Machine-learning estimates, not calculations

Q: What does ML-predicted r²SCAN give for Co_i migration in zirconia [No. 14] (monoclinic, charge state +2)?
A: The migration barrier is 3.14 eV.

Q: What does estimated HSE06 give for diffusion of the N_Si-V_Si complex in silicon carbide [No. 216] (3C, charge state +3)?
A: The migration barrier is 6.78 eV.